Surrogate-model predictions

Calculations on the copper–iron complex (Cuᵢ–Feᵢ) in m-hafnia with surrogate HSE06 (remark: shallow levels aren't counted) yield a (3+/4+) charge transition level above the VBM of 1.8 eV.

Calculations on the beryllium–yttrium complex (BeGa–YGa) in hexagonal gallium nitride with ML-estimated HSE06 yield a binding energy of the complex for neutral pair from neutral constituents (> 0 is attractive) of 0.36 eV.

With ML-r2SCAN, we obtain for vacancy-mediated bismuth diffusion on the silicon sublattice in silicon carbide (F4̄3m, No. 216) (3C, q = +1) a migration barrier of 6.47 eV.

With ML-HSE06, we obtain for C on Zr's site next to Sr on Zr's site in monoclinic ZrO2 (P21/c) a binding energy of the complex for (C_Zr–Sr_Zr)⁴⁻ from C_Zr²⁻ + Sr_Zr²⁻ (> 0 is attractive) of 0.09 eV.

With ML-HSE06, we obtain for the lutetium–beryllium complex (Lu_Zr–Beᵢ) in HZO (Pc, No. 7) (an ordered alloy) a binding energy of the complex for (Lu_Zr–Beᵢ)³⁻ from Lu_Zr⁻ + Beᵢ²⁻ (> 0 is attractive) of 0.01 eV.

Calculations on C on O's site next to F on O's site in θ-Al2O3 (C2/m) with estimated HSE06 yield a binding energy of the complex for neutral pair from neutral constituents (> 0 is attractive) of 3.53 eV.

With ML-predicted HSE06, we obtain for the beryllium–germanium complex (BeSi–GeSi) in quartz (silica) (P3₂21, No. 154) (remark: shallow levels aren't counted) a (2-/-) charge transition level above the VBM of 3.04 eV.